A fitted model's guesses for real and hypothetical materials

ML-DFT-r2SCAN predicts that ZnAu$_{3}$Cu$_{4}$ in No. 71 has an electron-phonon resistivity at 300 K of 4.7 μΩ·cm.

ML-DFT-r2SCAN predicts that Pd$_{2}$Fe in No. 225 has an electron-phonon resistivity at 300 K of 4.07 μΩ·cm.

ML-DFT-r2SCAN predicts that Ni$_{3}$Ga$_{6}$Zn$_{7}$Sc$_{4}$ in No. 174 has an electron-phonon resistivity at 300 K of 36.9 μΩ·cm.

ML-DFT-r2SCAN predicts that Ga$_{3}$Cr$_{4}$La$_{8}$S$_{4}$O$_{2}$ in No. 174 has an electron-phonon resistivity at 300 K of 170 μΩ·cm.

ML-DFT-r2SCAN predicts that IrSb in No. 129 has an electron-phonon resistivity at 300 K of 36.4 μΩ·cm.

ML-PBEsol + SOC predicts that LaZr7Ag2Ir2 in Pnma has an electron-phonon resistivity at 300 K of 131 μΩ·cm.

ML-DFT-r2SCAN gives AlCuPdBa in No. 160 an electron-phonon resistivity at 300 K of 18.4 μΩ·cm.

ML-DFT-r2SCAN gives Hf3MnCo6Te2Pd5 in Fmmm an electron-phonon resistivity at 300 K of 51 μΩ·cm.